Ti₂SnO (2 0 1) surface [P4₂/mnm]
functional: ML-RPBE
nitrogen adsorption energy calculated with the RPBE functional: -1.78 eV

Zr5Al2B8 [P-3m1], (10-13) surface
functional: ML-RPBE
sulfur adsorption energy calculated with the RPBE functional: -2.82 eV

Ir2AgCd [R-3m], (01-18) surface
functional: ML-RPBE
OH adsorption energy (RPBE): 0.20 eV

CoFe₂Si (1 1 2) surface [Pmmm]
functional: ML-RPBE
oxygen adsorption energy calculated with the RPBE functional: -0.36 eV

SrCa2Ga4 [Immm], (001) surface
functional: ML-r²SCAN
O adsorption energy (r2SCAN): -1.58 eV

Al₄GeSb₂Te (1 0 2) surface [I-42m]
functional: an ML model of the study of adsorption in HSE06 (starting from r²SCAN+rVV10's structures)
energy of oxygen adsorption with the Heyd–Scuseria–Ernzerhof (HSE06) functional: -0.52 eV

K2MnCl6 [P-6m2], (10-10) surface
functional: an ML model of the study of adsorption in HSE06+D4 (starting from r²SCAN's structures)
CO adsorption energy (HSE06+D4): -0.25 eV

CaSbB₂ (0 0 1) surface [Amm2]
functional: ML-RPBE
hydrogen adsorption energy calculated with the RPBE functional: -0.36 eV

Ir₃Si (0 0 1) surface [I-42d]
functional: ML-r²SCAN
O adsorption energy (r2SCAN): 0.00 eV

NbCu₃O₄ (0 1 0) surface [P2/c]
functional: an ML model of the study of adsorption in HSE06+D4 (starting from r²SCAN's structures)
E_ads(O) from HSE06+D4: 2.12 eV

Be₆Ti (1 1 6) surface [I4/mmm]
functional: ML-r²SCAN
r2SCAN-calculated adsorption energy E_ads for CO: -2.78 eV

MgMn2P2 [P-3m1], (21-32) surface
functional: an ML model of the study of adsorption in HSE06 (starting from r²SCAN+rVV10's structures)
energy of hydrogen adsorption with the Heyd–Scuseria–Ernzerhof (HSE06) functional: 0.40 eV

MnZrY (0 0 1) surface [P4/nmm]
functional: an ML model of the study of adsorption in HSE06+D4 (starting from r²SCAN's structures)
NH₃ adsorption energy (HSE06+D4): -0.99 eV

AuRhBi₂Se₂ (1 0 1) surface [P2₁]
functional: ML-RPBE
hydrogen adsorption energy calculated with the RPBE functional: 0.02 eV

Be₂CeGe₂ (1 0 3) surface [I4/mmm]
functional: ML-BEEF-vdW, on RPBE's structures
BEEF-vdW oxygen adsorption energy E_ads: -1.58 eV

Ni₃Ge₂S₂ (0 0 1) surface [C2/m]
functional: ML-RPBE
sulfur adsorption energy calculated with the RPBE functional: 0.30 eV